Machine-learning estimates, not calculations

A complex of substitutional Ca on the Hf sublattice and the Zr vacancy in Hf0.5Zr0.5O2 in hafnia's polar orthorhombic form, with Hf and Zr in alternate (001) planes was studied in estimated HSE06, where its binding energy in the neutral charge state equals 1.41 eV.